Surrogate-model predictions

HfSiO4 (I41/amd, no. 141), pair made of Si-site Zr and interstitial Hf by ML-predicted DFT-HSE06 (remark: shallow levels aren't counted) -> (1-/2-) charge transition level above the VBM 6.43 eV
diamond (C), pair made of a substitutional Ti impurity and a H interstitial defect by ML-estimated DFT-HSE06 -> pair binding energy for Fermi level at the conduction band minimum (positive means attraction) 0.51 eV
4H-SiC (P63mc, no. 186), pair made of C-site F and C-site Sb by ML-DFT-HSE06 -> pair binding energy for Fermi level at the conduction band minimum (positive means attraction) 2.09 eV
β-Ga2O3 (C2/m, no. 12), pair made of Ga-site Na and O-site S by ML-predicted DFT-HSE06 (remark: shallow levels aren't counted) -> (2+/0) charge transition level above the VBM 2.11 eV
wurtzite GaN, pair made of Ga-site Mn and Ga-site Mn by ML-predicted DFT-HSE06 (remark: shallow levels aren't counted) -> (2+/1+) charge transition level above the VBM 0.47 eV
2H-MoS2, pair made of Mo-site Al and Mo-site Li by surrogate DFT-HSE06 (remark: shallow levels aren't counted) -> (1-/2-) charge transition level above the VBM 0.49 eV
w-AlN, pair made of N-site As and Al-site Si by surrogate DFT-HSE06 (remark: shallow levels aren't counted) -> (1+/1-) charge transition level above the VBM 5.07 eV
monoclinic ZrO2 (P21/c, no. 14), pair made of a missing Zr atom and a Fe interstitial defect by estimated DFT-HSE06 -> pair binding energy for (v_Zr–Fe_i)^{0} from v_Zr^{2-} + Fe_i^{2+} (positive means attraction) 4.19 eV